Estimated by a model fitted to DFT

Q: What does ML-predicted r2SCAN+rVV10 give for the monoclinic HfZrO4(10-2) [ferroelectric hafnia (210)]/rhombohedral Fe2O3(01-12) interface?
A: The ideal work of separation is 1.9 J/m².

Q: What does ML-predicted r2SCAN+rVV10 give for Pnnm PtGe2(110) on P-6m2 MoP(10-11)?
A: The ideal work of separation is 2.3 J/m².